- Y18Ti14C6Se33S3 (P4/nmm): ML-r2SCAN meta-GGA single-crystal elastic constant C66 51.6 GPa
- monoclinic Ba₆In₂Nb₃O₁₈Sc (C2/m): ML-r2SCAN meta-GGA single-crystal elastic constant C66 81.4 GPa
- monoclinic ClFRh₂Se₂ (P2₁): ML-r²SCAN+rVV10 single-crystal elastic constant C66 37.6 GPa
- monoclinic C₁₁H₈N₂S (P2₁): ML-r²SCAN+rVV10 single-crystal elastic constant C66 4.8 GPa